- GaSiSe3 (space group P-31m): ML-r2SCAN+D4 r2SCAN-BTE orientationally averaged lattice thermal conductivity at room temperature in the isotopically pure limit 2.3 W/m·K
- Sr2CdO2Br2 (space group C2/m), at 300 K: ML-r²SCAN isotopically pure lattice thermal conductivity 2.1 W/m·K
- K3LiGeO4 (space group Pbca), at 300 K: ML-r²SCAN isotopically pure lattice thermal conductivity 1.0 W/m·K
- C6H6N4O4 (space group P-1), at 300 K: ML-r²SCAN isotopically pure lattice thermal conductivity 2.1 W/m·K
- AgPbBiTe3 (silver lead bismuth telluride) (space group P3m1): ML-r2SCAN+rVV10 r2SCAN-BTE orientationally averaged lattice thermal conductivity at room temperature in the isotopically pure limit 0.6 W/m·K
- YScAl2O6 (yttrium scandium aluminum oxide) (space group C2/c): ML-r²SCAN r2SCAN-BTE orientationally averaged lattice thermal conductivity at room temperature in the isotopically pure limit 7 W/m·K
- Ra8NaLi7H24 (space group Pm), at 300 K: ML-r²SCAN isotopically pure lattice thermal conductivity 2.0 W/m·K
- MgSrTeSe (space group R3m), at 300 K: ML-r2SCAN+rVV10 isotopically pure lattice thermal conductivity 4 W/m·K
- SrMg(SiO3)2 (space group R-3), at 300 K: ML-r²SCAN isotopically pure lattice thermal conductivity 8 W/m·K
- ZrPt2O6 (zirconium platinum oxide) (space group C2/m), temperature: 300: ML-r²SCAN r2SCAN-BTE orientationally averaged lattice thermal conductivity at room temperature in the isotopically pure limit 34 W/m·K
- Cr2SnO4 (chromium tin oxide) (space group R-3m), at 300 K: ML-r²SCAN isotopically pure lattice thermal conductivity 11 W/m·K
- InGaSe3 (indium gallium selenide) (space group P61), temperature: 300: ML-r2SCAN+rVV10 r2SCAN-BTE orientationally averaged lattice thermal conductivity at room temperature in the isotopically pure limit 1.9 W/m·K